ML-DFT-r2SCAN predicts that MgH4C4O6 (space group I222) has a Poisson ratio of 0.268.
ML-DFT-r2SCAN predicts that BaSrGa2Se5 (space group C2/c) has a Poisson ratio of 0.294.